Calculated results with some random noise added

[approximate HSE06] 4H-SiC, As atom occupying a Si lattice site neighboring a C interstitial: pairing energy for neutral defects (positive = bound) = 1.72 eV
[approximate HSE06] ZB InP, H in an interstitial position neighboring H in an interstitial position: pairing energy for neutral defects (positive = bound) = 1.91 eV
[approximate HSE06] alpha-Al2O3, C atom occupying an Al lattice site neighboring an O-site vacancy (remark: C_Al–v_O(+3) may not be converged; C_Al–v_O can rearrange into a lower defect): pairing energy for (C_Al–V_O)^3+ from C_Al^+ + V_O^2+ (positive = bound) = 0.52 eV
[approximate HSE06] m-HfO2, S atom occupying an O lattice site neighboring a Si atom occupying a Hf lattice site (remark: a level of S_O–Si_Hf may be missing): pairing energy for neutral defects (positive = bound) = 1.89 eV
[approximate HSE06] monoclinic ZrO2, Ca atom occupying a Zr lattice site neighboring a F atom occupying an O lattice site (remark: the host may rearrange around Ca_Zr–F_O(+1); the host may rearrange around Ca_Zr(0)): pairing energy for (Ca_Zr–F_O)^+ from Ca_Zr^0 + F_O^+ (positive = bound) = 0.86 eV
[approximate HSE06] wurtzite GaN, As atom occupying a N lattice site neighboring a B atom occupying a Ga lattice site: pairing energy for (As_N–B_Ga)^+ from As_N^+ + B_Ga^0 (positive = bound) = 1.04 eV
[approximate HSE06] ZnGaInO4 (P2/m), Ga-on-Zn antisite neighboring a Sn atom occupying a Ga lattice site, alloy in an ordered configuration: pairing energy for Fermi energy at the valence band edge (positive = bound) = -0.05 eV
[approximate HSE06] ZrSiO4 (I4_1/amd), F atom occupying an O lattice site neighboring a Zr-site vacancy (remark: v_Zr(-4) may not be converged): pairing energy for Fermi energy at mid-gap (positive = bound) = 1.89 eV
[approximate HSE06] rutile (TiO2), Al atom occupying a Ti lattice site neighboring H in an interstitial position (remark: sensitive to the host's soft mode): pairing energy for (Al_Ti–H_i)^+ from Al_Ti^0 + H_i^+ (positive = bound) = 0.17 eV
[approximate HSE06] w-AlN, Hf atom occupying an Al lattice site neighboring a Zn atom occupying an Al lattice site: pairing energy for (Hf_Al–Zn_Al)^+ from Hf_Al^+ + Zn_Al^0 (positive = bound) = -0.33 eV
[approximate HSE06] ZrHfO4 (Pc), C atom occupying an O lattice site neighboring an Y atom occupying a Zr lattice site, alloy in an ordered configuration: pairing energy for (C_O–Y_Zr)^3- from C_O^2- + Y_Zr^- (positive = bound) = -0.71 eV
[approximate HSE06] β-Ga2O3, C atom occupying an O lattice site neighboring a Mg atom occupying a Ga lattice site: pairing energy for (C_O–Mg_Ga)^2+ from C_O^3+ + Mg_Ga^- (positive = bound) = 1.06 eV
[approximate HSE06] α-quartz SiO2 (P3221), Ge on Si's site next to interstitial O: pairing energy for (Ge_Si–O_i)^- from Ge_Si^0 + O_i^- (positive = bound) = 0.06 eV
[approximate HSE06] rhombohedral AlLaO3, La-site vacancy neighboring an O-site vacancy: pairing energy for (V_La–V_O)^+ from V_La^- + V_O^2+ (positive = bound) = 0.92 eV
[approximate HSE06] zincite (ZnO), F atom occupying an O lattice site neighboring a Zn-site vacancy: pairing energy for Fermi energy at the valence band edge (positive = bound) = 0.92 eV
[approximate HSE06] zinc-blende GaAs (F-43m), Sn on Ga's site next to a vacancy of Ga (remark: Sn_Ga–v_Ga can rearrange into a lower defect; v_Ga can rearrange into a lower defect): pairing energy for neutral defects (positive = bound) = 1.46 eV